Estimated by a model fitted to DFT

With ML-predicted r2SCAN+rVV10, we obtain for SiTe2 (01-11) grown on HfS2 (0001) (remark: this method failed a lab check: work of separation) a work of separation of 0.2 J m⁻².
With ML-predicted r2SCAN+rVV10, we obtain for Nb3Au (100) grown on ZrRu (100) a work of separation of 4.91 J m⁻².
Calculations on Ti3B4 (001) grown on TbPO4 (110) with ML-predicted r2SCAN+rVV10 (remark: this method failed a lab check: work of separation) yield a work of separation of 1.63 J m⁻².
Calculations on I41/amd BaCu2O2(100) on P-3m1 Er2O2Se(0001) with ML-predicted r2SCAN+rVV10 yield a work of separation of 0.9 J m⁻².
Calculations on F-43m CdSe(110) on Fm-3m SnF3(110) with ML-predicted r2SCAN+rVV10 yield a work of separation of 0.35 J m⁻².
Calculations on TaRu (101) grown on SiTe2 (01-11) with ML-predicted r2SCAN+rVV10 yield a work of separation of 2.99 J m⁻².
Calculations on Al (001) deposited on YSi (111) (CrB type) with ML-predicted r2SCAN+rVV10 (remark: this method has passed no lab check, and failed one on pairs that react) yield a work of separation of 1.89 J m⁻².
Calculations on NbSb2 (10-1) grown on V3Sb (110) with ML-predicted r2SCAN+rVV10 yield a work of separation of 3.62 J m⁻².